# Values estimated by a neural network for real and hypothetical materials

Rb2KNpSe4 (P2/m, #10) by ML-r²SCAN+rVV10 => conduction-band effective mass 4.7 m_e
C4H5KS4O3 (P-1, #2) by ML-r²SCAN+rVV10 => conduction-band effective mass 5.0 m_e
Cu(BrO3)2 (P2_1, #4) by ML-r²SCAN => conduction-band effective mass 13.1 m_e
Yb3InO6 (Cmc2_1, #36) by ML-r²SCAN => conduction-band effective mass 32 m_e
Rb2USnTe4 (P2/m, #10) by ML-r²SCAN+rVV10 => conduction-band effective mass 5.8 m_e
AgMgAlSe3 (Cm) by ML-HSE06 with spin-orbit coupling where it matters, over all directions => conduction-band effective mass 0.209 m_e
KSbCl4 (C2/c, #15) by ML-r²SCAN+rVV10 => conduction-band effective mass 1.91 m_e
BiH2O2(MnO4) (Pnma, #62) by ML-r²SCAN => conduction-band effective mass 2.8 m_e